Mg3Nb2Zn9Mo4 in #8 / ML-r2SCAN+rVV10 / Drude plasma energy ħΩ_p: 2.74 eV
Rh3Pt5 in I-4m2 / ML-r²SCAN / Drude plasma energy ħΩ_p: 6.66 eV
MgAgBi2 in #129 / ML-r2SCAN+rVV10 / Drude plasma energy ħΩ_p: 5.75 eV
Zr6TaMnGa10Co4 in #44 / ML-r²SCAN / Drude plasma energy ħΩ_p: 1.72 eV
SrZrSnC in #164 / ML-r²SCAN / Drude plasma energy ħΩ_p: 4.11 eV
BaPtTe in #187 / ML-r2SCAN+rVV10 / Drude plasma energy ħΩ_p: 1.27 eV
Ru3Se2 in #123 / ML-r²SCAN / Drude plasma energy ħΩ_p: 4.11 eV
Sc5Hf6B10C6 in #164 / ML-r2SCAN+rVV10, from the Fermi surface / mean free-carrier plasma frequency ωpl: 3.14 eV
FePt5Ag2 in #139 / ML-r²SCAN / Drude plasma energy ħΩ_p: 4.27 eV
Mn3Al4Ni15Ge2 in #174 / ML-r²SCAN / Drude plasma energy ħΩ_p: 3.06 eV
Ca2RhSi3 in #69 / ML-r²SCAN / Drude plasma energy ħΩ_p: 3.50 eV
Y4Zr10SnN13 in R-3m / ML-r²SCAN / Drude plasma energy ħΩ_p: 3.70 eV